Approximate values from a learned model:

| Crystal | Theory | Remark | Work of separation [J m-2] |
|---|---|---|---|
| P63mc GaN(10-10) on Immm LiC(011) | ML-r2SCAN+rVV10 | this method failed a lab check | 1.1 |
| P63/mmc PdTe(10-10) on P42/mnm SnO2(100) | ML-r2SCAN+rVV10 | this method failed a lab check | 0.4 |
| LaS (100)/TiSi (001) | ML-r2SCAN+rVV10 | this method failed a lab check | 1.5 |
| monoclinic HfZrO4 (001) [ferroelectric hafnia (100)]/CaMg2N2 (0001) | ML-r2SCAN+rVV10 | this method failed a lab check | 1.5 |
| CaO (100)/LiO (10-10) | ML-r2SCAN+rVV10 | this method failed a lab check | 0.6 |
| Ta2Se3 (10-1)/MgO (100) | ML-r2SCAN+rVV10 | this method failed a lab check | 0.4 |
| SrGa2Te4 (010)/BaMg2P2 (10-11) | ML-r2SCAN+rVV10 | this method failed a lab check | 0.6 |
| Hf (0001)/Bi (0001) | ML-r2SCAN+rVV10 | this method failed a lab check | 1.7 |
| V (110)/AlGaN2 (110) [wurtzite (10-10)], fit 2 | ML-r2SCAN+rVV10 | this method failed a lab check | 3.5 |
| CaMg2Sb2 (10-11)/TeO2 (100) | ML-r2SCAN+rVV10 | this method failed a lab check | 1.0 |
| I41/amd LuVO4(110) on Pbam PbZrO3(001) | ML-r2SCAN+rVV10 | this method failed a lab check | 1.2 |
| CuPN2 (101)/TiO2 (110) [P42/mnm] | ML-r2SCAN+rVV10 | this method failed a lab check | 1.0 |
| Gd2O3 (110)/In4Sn3O12 (100), fit 2 | ML-r2SCAN+rVV10 | this method failed a lab check | 2.1 |
| Fm-3m LaSe(100) on Pm-3n Mo3Sn(100), fit 2 | ML-r2SCAN+rVV10 | this method failed a lab check | 1.9 |
| SnO2 (100)/La4O4Se3 (100) | ML-r2SCAN+rVV10 | this method failed a lab check | 0.9 |
| hexagonal C (0001)/Cu2CdSnTe4 (001) | ML-r2SCAN+rVV10 | this method failed a lab check | 0.3 |
| RbTbS2 (10-14)/V (111) | ML-r2SCAN+rVV10 | this method failed a lab check | 1.7 |
| Fm-3m Rh(110) on Cmc21 K2S3(110), fit 2 | ML-r2SCAN+rVV10 | this method failed a lab check | 2.2 |
| tetragonal MoO2 (100)/VRh3 (111) | ML-r2SCAN+rVV10 | this method failed a lab check | 2.8 |
| Al (100)/LuPO4 (100) | ML-r2SCAN+rVV10 | this method failed a lab check | 0.6 |
| KI (100)/LaTaO4 (011) | ML-r2SCAN+rVV10 | this method failed a lab check | 0.5 |
| YPd3 (110)/SrIn2O4 (100) | ML-r2SCAN+rVV10 | this method failed a lab check | 2.6 |
| C2/c BeP2(11-1) on P63/mmc WS2(0001) | ML-r2SCAN+rVV10 | this method failed a lab check | 0.3 |
| Cu2SnTe3 (121)/Dy (0001) | ML-r2SCAN+rVV10 | this method failed a lab check | 2.5 |